Estimates for ideal, clean interfaces

Q: What does surrogate r2SCAN+rVV10 give for a Pt(001) coating on In2O3(11−20) (corundum structure) (remark: this method failed a lab check: a work of adhesion's change between two substrates)?
A: The interface separation energy is 1.72 J m⁻².

Q: What does surrogate r2SCAN+rVV10 give for a film of VB(010) on Pd2Si(10-10)?
A: The work of separation per unit area is 4.12 J m⁻².

Q: What does surrogate r2SCAN+rVV10 give for a film of CrB4(101) on ZnAs2(100) (remark: this method failed a lab check: work of separation)?
A: The work of separation per unit area is 1.38 J m⁻².

Q: What does surrogate r2SCAN+rVV10 give for a Ru(0001) coating on TiAl-terminated Ti3AlC(111) (antiperovskite type) (remark: this method has passed no lab check, and failed one on pairs that react)?
A: The interface separation energy is 5.37 J m⁻².

Q: What does surrogate r2SCAN+rVV10 give for a film of Zr3AlN(001) on Rb2Se(110) (remark: this method failed a lab check: work of separation)?
A: The work of separation per unit area is 1.03 J m⁻².

Task: estimate the surrogate r2SCAN+rVV10 result for a film of YPt3(110) on tetragonal PbTiO3(100) (remark: this method failed a lab check: work of separation).
Answer: work of separation per unit area 2.03 J m⁻²

Q: What does surrogate r2SCAN+rVV10 give for a film of Ge(111) on Nd2O3(0001)?
A: The work of separation per unit area is 0.72 J m⁻².

Task: estimate the surrogate r2SCAN+rVV10 result for Fm-3m Ag(111) on Fm-3m BaS(100) (remark: this method failed a lab check: work of separation).
Answer: work of separation per unit area 0.67 J m⁻²